cadmium (0001) on top of silica (110) (rutile type) was studied in ML-r2SCAN+rVV10 with HSE06 band edges, where its electron barrier equals 2.51 eV.

strontium (111) on top of β-YF3-structured yttrium fluoride (111) was studied in ML-r2SCAN+rVV10 with HSE06 band edges, where its electron barrier equals 2.30 eV.

Within ML-r2SCAN+rVV10 with HSE06 band edges, nickel (001) on top of SrO-terminated cubic perovskite-structured strontium titanate (001) is found to have an electron barrier of 0.80 eV.

Re(0001) on WO3(010) (monoclinic tungsten trioxide structure) was studied in ML-r2SCAN+rVV10 with HSE06 band edges, where its electron barrier equals -0.02 eV.